Estimates, from a fitted model

Columns: ML-estimated highest optical phonon frequency [wavenumbers]; ML-estimated coefficient of thermal conductivity [W/(cm K)]
Ag1 N1 Nb2 = 600, 0.180
Rb2Si2Pd = 660, 0.0148
I1 O6 Rb1 Sr2 = 730, 0.0128
KCPO = 1900, 0.0231
Ga1 Ni3 Sb1 = 290, 0.224
Cs1 Mo1 Na1 O4 = 910, 0.0142
Na1 O12 Sm1 V4 = 980, 0.0245
TiH11C8I3 = 3200, 0.0250
As1 Cd1 Nd1 O1 = 390, 0.0273
Al4 Ca3 O9 = 890, 0.0488
Fe5 In3 O18 Rb4 Sn4 = 700, 0.0266
Ir2 La2 S7 = 380, 0.0310
MgLa4Ti4O15 = 790, 0.0177
Dy1 H5 O8 Te2 (space group #19) = 2200, 0.0103
Li1 N1 O7 Te2 = 1200, 0.0172
Na3 Pd9 S28 Sb7 = 390, 0.0192
Be2GeS4 = 600, 0.071
Sr13Pd3O19 = 540, 0.0214
Ho2ZrS5 = 380, 0.0154
B2 Ca2 Cu1 O6 = 1400, 0.0363
Cu1 Rh2 Te4 = 220, 0.0461
H3PbN7 = 3400, 0.0167
Cs1 O2 Ru1 = 760, 0.0304
Fe2Ti2O7 = 750, 0.058